Machine-learning estimates, not calculations

Formula  Symmetry  Case  Functional  Remark  Result
HfSiO4  I41/amd  Lu on Hf's site next to P on O's site  ML-estimated DFT-HSE06  shallow levels aren't counted  ε(0/-1) − E_v 3.18 eV
rhombohedral LaAlO3  R-3c  pair made of a C-for-Al substitution and a Li-for-La substitution  ML-DFT-HSE06  -  E_b for C_Al⁺¹ + Li_La⁻² -> (C_Al-Li_La)⁻¹ (positive = bound) 0.77 eV
Si  -  Ga interstitial migration, singly negative  ML-estimated DFT-HSE06  -  migration barrier 0.98 eV
CdTe  -  vacancy-mediated W diffusion on the Cd sublattice, singly negative  estimated DFT-r2SCAN  -  migration barrier 1.61 eV
2H-MoS2  P63/mmc  C on S's site next to interstitial Mn  ML-estimated DFT-HSE06  -  E_b for C_S⁻¹ + Mn_i⁺² -> (C_S-Mn_i)⁺¹ (positive = bound) 2.03 eV
monoclinic ZrO2  -  pair made of a Mg-for-Zr substitution and the O self-interstitial  ML-predicted DFT-HSE06  -  E_b for Mg_Zr⁰ + O_i⁰ -> (Mg_Zr-O_i)⁰ (positive = bound) 1.25 eV
Ga2O3  C2/m  Mn migration by the interstitial mechanism, β-phase, charge +4  estimated DFT-HSE06  -  migration barrier 1.28 eV
alpha-quartz GeO2  -  pair made of a Ge vacancy and Ni at an interstitial site  ML-estimated DFT-HSE06  -  E_b for V_Ge⁻² + Ni_i⁰ -> (V_Ge-Ni_i)⁻² (positive = bound) 3.73 eV